Estimates, from a fitted model

For each compound: ML-estimated melting point [K]; ML-estimated α_L [10⁻⁶/K]
HgSb$_{2}$Br$_{7}$: 480, 33.0
monoclinic BrCl (P2$_{1}$/c): 220, 49.1
Br4Cl6CoCs4Ti: 740, 30.0
MgAg$_{2}$SnS$_{4}$: 1200, 5.0
CsIn: 740, 34.3
K$_{6}$Si$_{2}$As$_{4}$Se$_{6}$O$_{29}$: 910, 21.4
Ce2SeO2: 2400, 11.8
LaOs: 1800, 7.9
Tc$_{3}$PBr$_{3}$Cl$_{12}$: 440, 29.1
DyBi$_{2}$: 1300, 14.6
ZnCdHfS$_{4}$: 1400, 8.1
I$_{3}$OV: 630, 26.0
NdFe2Sn10: 910, 17.6
GdIn2: 1500, 16.4
Cs$_{0.33}$K$_{0.67}$Cl: 940, 39.7
Li$_{3}$MnBr$_{5}$: 730, 34.7
Li$_{2}$H$_{5}$Cl$_{7}$: 280, 42.9
YCoAu: 1400, 12.4
TlSI: 620, 29.5
Nb$_{3.6}$Ge$_{0.4}$: 2200, 8.1
SnC$_{3}$F$_{14}$: 260, 29.7
Sr$_{9}$Tl$_{3}$P$_{7}$S$_{27}$: 1200, 16.5
GdSeI: 1500, 15.5
PrPd2Al2.7Sn0.3: 1700, 11.9